LiMo3O8 (C2/m, monoclinic)
functional: ML-r2SCAN meta-GGA
net magnetization: 0.000 μB per atom

LiPd (P-6m2, hexagonal)
functional: ML-r2SCAN meta-GGA
net magnetization: 0.000 μB per atom

Al3Sn2F17 (P-1, triclinic)
functional: ML-r2SCAN meta-GGA
net magnetization: 0.000 μB per atom

Ni2Pd3O8 (C2/m, monoclinic)
functional: ML-r2SCAN+U
net magnetization: 0.000 μB per atom